{"compound": "TeCdSnS4", "space_group": "Ama2", "method": "ML-r²SCAN+rVV10", "elastic constant C13 [GPa]": 23}
{"compound": "KIOF₄", "space_group": "Pnma", "method": "ML-DFT (r2SCAN)", "Poisson's ratio ν": 0.30}
{"compound": "KBa₄As₃O₁₂", "space_group": "Im3̄m", "method": "ML-r²SCAN shifted to the HSE06 gap", "ideal solar conversion efficiency of a 0.5 micron thick PV cell without phonon-assisted absorption [%]": 0}
{"compound": "DyMg₃In₈Ga₂", "space_group": "Cmce", "method": "ML-DFT (r2SCAN)", "imaginary dielectric function ε_2(633 nm)": 28}
{"compound": "BaVO₃", "space_group": "P1̄", "system": "(110) surface plane", "method": "ML-r²SCAN+U", "directionally averaged tensile surface stress [N/m]": 0.4}
{"compound": "SrAu₆In₃", "space_group": "P1", "method": "ML-DFT (r2SCAN)", "−ε_1/ε_2 at 633 nm": 0.8}
{"compound": "Na2NpLuN4", "space_group": "P2/m", "method": "ML-DFT (r2SCAN)", "magnetization [T]": 0.02}
{"compound": "Na(110)/orthorhombic perovskite-structured LaInO₃(100) stack", "method": "ML-r²SCAN+rVV10", "remark": "this method failed a lab check", "θ_c [degrees]": 0}
{"compound": "Ag₆BBi", "space_group": "P6̄m2", "method": "ML-DFT (r2SCAN)", "worst-axis ρ_0λ [×10⁻¹⁶ Ω m²]": 21}
{"compound": "SrHgCd2", "space_group": "Cmcm", "method": "ML-DFT (r2SCAN)", "D_calc [g/cm^3]": 8.0}
{"compound": "Mg₂CrCl₄", "space_group": "P3₁", "method": "ML-r²SCAN+U", "estimated a_V (lowest direct gap) [eV]": 1.3}
{"compound": "Zr12NpSc3Sb2Ir2", "space_group": "P-4", "method": "ML-DFT (r2SCAN)", "v_m [km/s]": 2.7}
{"compound": "Ca₈Co₈Ni₆P₁₃", "space_group": "Cmm2", "method": "ML-DFT (r2SCAN)", "Im ε_inter at ħω = 3 eV": 8}
{"compound": "Au₆In₂Al", "space_group": "Cmm2", "method": "ML-DFT (r2SCAN)", "E_coh [eV/atom]": 3.4}
{"compound": "BaCuV₂O₇", "space_group": "Pnma", "method": "ML-DFT (r2SCAN)", "F_vib(100 K) [meV per atom]": 68}
{"compound": "CrCoRuSi", "space_group": "F4̄3m", "method": "ML-DFT (r2SCAN)", "reflectance at 650 nm [%]": 48}